| compound | symmetry | case | functional | remark | result |
|---|---|---|---|---|---|
| β-(In0.25Ga0.75)2O3/β-AlIn0.25Ga0.75O3 on a (001) β-Al0.75Ga1.25O3 substrate | - | - | an ML model of a dielectric-dependent hybrid + spin-orbit coupling | this method failed a lab check | VBO (β-In0.5Ga1.5O3 − β-AlIn0.25Ga0.75O3) 0.31 eV |
| Cu3 Ir1 | P6_3/mmc | - | ML-DFT (r2SCAN) | - | estimated Eg 0.00 eV |
| Ba2OS | Pna21 | - | ML-r2SCAN+rVV10 | - | ΔEf -2.56 eV/atom |
| Au2 Bi1 La1 Se6 Y2 | P2_1/c | - | ML-DFT (r2SCAN) | - | mh* 0.58 m0 |
| Be1 C1 N2 | I-42d | - | ML-DFT (r2SCAN) | - | direction-averaged coefficient of linear thermal expansion (CLTE) at 300 K 5.4 ppm/K |
| SiGe (Ge fraction 0.875)/AlGaAs (Al fraction 0.9375) on a (001) InAs substrate | - | - | ML-HSE06 + spin-orbit coupling | this method failed a lab check | VBO (Si0.125Ge0.875 − Al0.9375Ga0.0625As) 0.94 eV |
| Pt(001) on YAlO3(001) (orthorhombic perovskite structure) | - | - | ML-r2SCAN+rVV10 with HSE06 band edges | - | ΦBn 4.24 eV |
| GaAsSb (Sb fraction 0.3125)/aluminum arsenide on a (001) In0.0625Al0.375Ga0.5625As substrate | - | - | ML-HSE06 + spin-orbit coupling | this method failed a lab check | VBO (GaAs0.6875Sb0.3125 − AlAs) 1.05 eV |
| In0.375Ga0.625As0.6875Sb0.3125/Al0.0625Ga0.9375As on In0.25Al0.75As(001) | - | - | ML-HSE06 + spin-orbit coupling | this method failed a lab check | VBO (In0.375Ga0.625As0.6875Sb0.3125 − Al0.0625Ga0.9375As) 0.45 eV |
| La1 S1 Sc1 Se2 | Pnma | Se antisite on the Sc site (Se(Sc)) | ML-hybrid DFT (HSE06) | further charges may be stable | (0/-1) charge transition level above the VBM 0.86 eV |
| Hf1 Mg1 N2 | I4_1/amd | C at the N position (C(N)), in the growth that favours it most | ML-r2SCAN with HSE06 band edges | further charges may be stable | formation energy (EF = Eg/2) 1.80 eV |
| P-3m1 lanthanum oxyselenide (01-11) contacted by P4_2/mnm dititanium nitride (110) | - | - | ML-r2SCAN+rVV10 with HSE06 band edges | this method failed a lab check | ΦBn 0.52 eV |
| La1 P1 S3 | I-43m | - | ML-r2SCAN and r2SCAN+rVV10 | - | ε∞ 6.04 |
| PdGaAl | R-3m | - | ML-DFT (r2SCAN) | - | plasma frequency ωp 7.77 eV |
| Ga1 N4 P1 Zn2 | I-4 | C at the N position (C(N)) | ML-r2SCAN with HSE06 band edges | further charges may be stable | (0/-1) charge transition level above the VBM 1.57 eV |
| amorphous Ag0.08Te0.92 | - | - | ML-r2SCAN+rVV10 | a learned potential made the glass | mass density ρm 6.12 g/cm3 |
| O1 Sc6 Tm2 | Fm-3m | - | ML-DFT (r2SCAN) | - | compression modulus 60 GPa |
| Ca1 O11 V4 | Cmcm | - | ML-r2SCAN+rVV10, without spin-orbit coupling, over all directions | - | electron effective mass 3.0 m0 |
| Hf6 Ni1 Y5 | Immm | - | ML-DFT (r2SCAN) | - | ΔEf 0.04 eV/atom |
| Ba2 In1 Se5 Y1 | Cccm | - | ML-r2SCAN and PBEsol+U | - | ε∞ 6.45 |
| Be1 Br1 Cl1(001) surface | P2_12_12_1 | - | ML-DFT (r2SCAN) | - | E_surf 0.11 J m⁻² |
| TaN on amorphous SiO2 | - | - | ML-DFT (r2SCAN) | a learned potential made the glass | rigid work of separation 1.51 J m⁻² |
| O12 Si2 Sn2 Ti1 Zr1 | P4_2/nmc | - | ML-r2SCAN+rVV10 | - | electron effective mass 3.9 m0 |
| Co1 P1 Ru2 Zr1 | P4/mmm | Ru hopping between interstitial positions, path: the easiest | ML-r2SCAN on a learned potential's paths | - | migration barrier 1.02 eV |
| O5 P1 Pb1 Sb1 | P-1 | - | ML-DFT (r2SCAN) | - | ΔEf -1.92 eV/atom |
| Br2 La1 | P6_3/mmc | - | ML-hybrid DFT (HSE06) | - | ε∞ 5.75 |
| As7 C1 La7 S32 Ti1(010) surface | P1 | - | ML-r2SCAN+rVV10 | - | E_surf 0.43 J m⁻² |
| interface between amorphous Ge0.5Zn0.5O0.73P0.18 and gallium nitride | - | - | ML-r2SCAN with hybrid band edges | a learned potential made the glass; this method failed a lab check | conduction band offset (barrier for electrons) 0.46 eV |
| amorphous Ti0.9P0.1O2.05 on monolayer MoS2 | - | - | ML-r2SCAN with hybrid band edges | a learned potential made the glass; this method failed a lab check | conduction band offset (barrier for electrons) 0.52 eV |
| BaYCo4O7 | Cmc21 | - | ML-r2SCAN+U | - | estimated Eg 1.07 eV |
| amorphous Ge32Si9Ga9S41Se9 | - | - | an ML model of a learned potential | - | ρ_mass 3.42 g/cm3 |
| amorphous Zr0.6Hf0.4O2 on monolayer WSe2 | - | - | ML-r2SCAN with hybrid band edges | a learned potential made the glass; this method failed a lab check | conduction band offset (barrier for electrons) 1.21 eV |